Estimated by a model fitted to DFT

## LuRh2 (110) [Fd-3m]/InSb (110) [F-43m]
ML-r2SCAN+rVV10 results
remark: this method failed a lab check: work of separation
W_sep: 2.43 J/m^2